Calculated results with some random noise added

{"formula": "monoclinic hafnium(IV) oxide", "case": "V(O)–V(O) center", "xc": "approximate hybrid DFT (HSE06)", "binding energy E_b (V(O)^{-1} + V(O)^{0} → (V(O)–V(O))^{-1}, energy released on pairing) [eV]": 0.3}